# Predictions of a model fitted to DFT for real and hypothetical materials (not first-principles results)

ML-r2SCAN run on CaOs₂O₆ [P3̄1m] finished: mean phonon frequency = 373 cm-1
ML-r2SCAN run on V₃Ni₂In [P4/mmm] finished: ratio of bulk modulus to shear modulus = 1.98
ML-r2SCAN run on Ca3HfPt4 [P4/mmm] finished: interband ε2 at 1.5 eV = 24.7
ML-r2SCAN+rVV10 run on potassium arsenide [P6₃cm] finished: hole effective mass along [001] = 6.7 m_e